Surrogate-model predictions:

compound  space group  case  theory  migration energy barrier [eV]
YbMn₆Ge₆ (ytterbium manganese germanide)  P4bm, No. 100  migration of the manganese interstitial, path: the easiest  ML-r²SCAN on a learned potential's paths  0.70
BaTeO4  Pbcn  O migration by the vacancy mechanism, charge: -2, path: the easiest  ML-r²SCAN on a learned potential's paths  0.68